Crystal	Symmetry	System	Method	Remark	Result
(010)-oriented Sc₃ZnN surface	Imm2	-	ML-r2SCAN	-	surface formation energy 1.52 J/m²
anosovite-type Ta₃N₅(110)/trigonal MgBr₂(0001) heterojunction	-	-	ML-r2SCAN+rVV10 with HSE06 band edges	-	VBO (film − the substrate) 2.19 eV
MgAu on Si(001), with segregated Ti	-	-	ML-r2SCAN with HSE06 band edges	this method failed a lab check	n-type barrier height 0.42 eV
bcc V	-	Zn as a dilute alloying solute	ML-r2SCAN	-	solution energy relative to the elemental solute -0.05 eV
a-Ag–Ge–Si–Te (6 at.% Ag, 15 at.% Ge, 23 at.% Si and 56 at.% Te)	-	-	ML-r2SCAN+rVV10	a learned potential made the glass	density 5.03 g/cm^3
(101̄1)-oriented TiCoZn surface	P6̄2c	-	ML-r2SCAN	-	surface formation energy 2.04 J/m²
a-MgZnWHfOx (Mg:Zn:W:Hf = 37:29:18:16)	-	-	ML-r2SCAN+rVV10	a learned potential made the glass	formation energy per atom -2.59 eV/atom
amorphous zirconium bismuth oxide (Bi/(Zr+Bi) = 0.22)	-	-	ML-r2SCAN	a learned potential made the glass	ε(0) 25.3